Neural-network predictions for possibly hypothetical materials

[ML-r2SCAN with HSE06 band edges] CrB/Cd2SeTe (001) metal-semiconductor junction (remark: this method failed a lab check): Schottky barrier height for holes = 1.05 eV
[ML-r2SCAN with HSE06 band edges] Ca2N on CdTe(001) (remark: this method failed a lab check): Schottky barrier height for holes = 1.39 eV
[ML-r2SCAN with HSE06 band edges] Nb4N5/GaSb (110) metal-semiconductor junction (remark: this method failed a lab check): Schottky barrier height for holes = 0.17 eV
[ML-r2SCAN with HSE06 band edges] Gd3Si5/GaN (0001) metal-semiconductor junction (remark: this method failed a lab check; 4f levels left out): Schottky barrier height for holes = 2.58 eV
[ML-r2SCAN with HSE06 band edges] ErZn12/AlAs (110) metal-semiconductor junction (remark: this method failed a lab check; 4f levels left out): Schottky barrier height for holes = 1.13 eV
[ML-r2SCAN with HSE06 band edges] RhIn/GaN (000-1) metal-semiconductor junction (remark: this method failed a lab check): Schottky barrier height for holes = 1.17 eV
[ML-r2SCAN with HSE06 band edges] TaPd3/diamond (100) metal-semiconductor junction (remark: this method failed a lab check): Schottky barrier height for holes = 1.06 eV
[ML-r2SCAN with HSE06 band edges] Yb/H-terminated diamond (100) metal-semiconductor junction (remark: this method failed a lab check): Schottky barrier height for holes = 1.53 eV
[ML-r2SCAN with HSE06 band edges] Ir2Si on InP(001) (remark: this method failed a lab check): Schottky barrier height for holes = 0.92 eV
[ML-r2SCAN with HSE06 band edges] Ni4B3 on InAlP2(001) (remark: this method failed a lab check): Schottky barrier height for holes = 1.12 eV
[ML-r2SCAN with HSE06 band edges] AuGa/α-Ga2O3 (0001) metal-semiconductor junction (remark: this method failed a lab check): Schottky barrier height for holes = 3.55 eV
[ML-r2SCAN with HSE06 band edges] TaRu/AlGaN2 (0001) metal-semiconductor junction (remark: this method failed a lab check): Schottky barrier height for holes = 2.78 eV
[ML-r2SCAN with HSE06 band edges] ZrB12/Ge (111) metal-semiconductor junction (remark: this method failed a lab check): Schottky barrier height for holes = 0.11 eV
[ML-r2SCAN with HSE06 band edges] LaRu2/O-terminated diamond (110) metal-semiconductor junction (remark: this method failed a lab check): Schottky barrier height for holes = 1.66 eV
[ML-r2SCAN with HSE06 band edges] SrGe/6H-SiC (0001) metal-semiconductor junction (remark: this method failed a lab check): Schottky barrier height for holes = 2.29 eV
[ML-r2SCAN with HSE06 band edges] YIr/CdSe (000-1) metal-semiconductor junction (remark: this method failed a lab check): Schottky barrier height for holes = 1.59 eV
[ML-r2SCAN with HSE06 band edges] Hf2Pd/GaSb (110) metal-semiconductor junction (remark: this method failed a lab check): Schottky barrier height for holes = 0.31 eV
[ML-r2SCAN with HSE06 band edges] VRh3 on O-terminated diamond(001) (remark: this method failed a lab check): Schottky barrier height for holes = 2.06 eV
[ML-r2SCAN with HSE06 band edges] ScCu2Ga on Ga2AsSb(110) (remark: this method failed a lab check): Schottky barrier height for holes = 0.45 eV
[ML-r2SCAN with HSE06 band edges] Hf2Au/InP (100) metal-semiconductor junction (remark: this method failed a lab check): Schottky barrier height for holes = 1.09 eV
[ML-r2SCAN with HSE06 band edges] V3Ir/6H-SiC (0001) metal-semiconductor junction (remark: this method failed a lab check): Schottky barrier height for holes = 2.01 eV
[ML-r2SCAN with HSE06 band edges] V3Sb/CdS (0001) metal-semiconductor junction (remark: this method failed a lab check): Schottky barrier height for holes = 2.26 eV
[ML-r2SCAN with HSE06 band edges] Ni2In on α-Ga2O3(0001) (remark: this method failed a lab check): Schottky barrier height for holes = 3.27 eV
[ML-r2SCAN with HSE06 band edges] Rh2P on ZnO(10-10) (remark: this method failed a lab check): Schottky barrier height for holes = 2.40 eV
[ML-r2SCAN with HSE06 band edges] Be5Au/AlN (000-1) metal-semiconductor junction (remark: this method failed a lab check): Schottky barrier height for holes = 3.66 eV
[ML-r2SCAN with HSE06 band edges] TaSi2 on ZnO(10-10) (remark: this method failed a lab check): Schottky barrier height for holes = 2.71 eV
[ML-r2SCAN with HSE06 band edges] Zr6FeAl2 on CdZnTe2(110) (remark: this method failed a lab check): Schottky barrier height for holes = 1.11 eV
[ML-r2SCAN with HSE06 band edges] V3Pt/GaAs (110) metal-semiconductor junction (remark: this method failed a lab check): Schottky barrier height for holes = 0.68 eV
[ML-r2SCAN with HSE06 band edges] HfGa3/GaP (100) metal-semiconductor junction (remark: this method failed a lab check): Schottky barrier height for holes = 1.19 eV
[ML-r2SCAN with HSE06 band edges] AuCu/AlN (000-1) metal-semiconductor junction (remark: this method failed a lab check): Schottky barrier height for holes = 1.67 eV
[ML-r2SCAN with HSE06 band edges] YIr2 on ZnO(0001) (remark: this method failed a lab check): Schottky barrier height for holes = 2.94 eV
[ML-r2SCAN with HSE06 band edges] ZrCr2/β-Ga2O3 (001) metal-semiconductor junction (remark: this method failed a lab check): Schottky barrier height for holes = 4.20 eV